Surrogate-model predictions

YGa2(10-11)/TlInSe2(110) by ML-r2SCAN+rVV10 (remark: this method failed a lab check: work of separation) → work of separation 1.25 J/m²
Nb4N5(100)/Zr(10-10) by ML-r2SCAN+rVV10 → work of separation 3.8 J/m²
Ag(111)/MoGe2(100) by ML-r2SCAN+rVV10 → work of separation 2.05 J/m²
TiC(100)/CdAs2O6(10-10) by ML-r2SCAN+rVV10 (remark: this method failed a lab check: work of separation) → work of separation 2.06 J/m²
V3Ge(111)/CuS(0001) by ML-r2SCAN+rVV10 → work of separation 4.47 J/m²
Ti3Ge(110)/TmAu(100) by ML-r2SCAN+rVV10 → work of separation 2.99 J/m²
NbSe2(0001)/NaBr(100) by ML-r2SCAN+rVV10 (remark: this method failed a lab check: work of separation) → work of separation 0.25 J/m²
Ta2Te3(20-1)/Ni3Si(100) by ML-r2SCAN+rVV10 → work of separation 1.75 J/m²